Surrogate-model predictions

wurtzite aluminum nitride, complex formed by a vanadium interstitial and a silicon-for-aluminum substitution by estimated HSE06 → pair binding energy (> 0 is attractive) for neutral defects 1.5 eV
fluorite CaF2, one Cl atom in place of a host F atom with substitutional Ag on the Ca site as its nearest neighbour by ML-HSE06 (remark: shallow levels aren't counted) → transition level above valence band (+1/0) 1.95 eV
hexagonal La2O3, F on the O sublattice with one Te atom in place of a host O atom as its nearest neighbour by surrogate HSE06 → energy gain upon F_O(+1) + Te_O(+4) → F_O–Te_O(+5) -0.19 eV
θ-Al2O3, Li substituting for Al paired with an extra, interstitial Cr atom by ML-HSE06 → binding energy (attraction positive) for Li_Al(-1) + Cr_i(+2) → Li_Al–Cr_i(+1) 3.22 eV